amorphous Fe69Al31 oxynitride with 9% N / ML-r²SCAN with HSE06's shift (remark: a learned potential made the glass; this method failed a lab check) / optical constant n at 633 nm: 1.99
glassy 52.7Ta2O5-30.5TiO2-16.8SiO2 (mol%) / ML-r²SCAN with HSE06's shift (remark: a learned potential made the glass; this method failed a lab check) / optical constant n at 633 nm: 2.08
glassy 30.7P2O5-26.8B2O3-42.5SiO2 (mol%) / ML-r²SCAN with HSE06's shift (remark: a learned potential made the glass; this method failed a lab check) / optical constant n at 633 nm: 1.50
amorphous Si65Y21Ca14 oxynitride with 19% N / ML-r²SCAN with HSE06's shift (remark: a learned potential made the glass; this method failed a lab check) / optical constant n at 633 nm: 1.75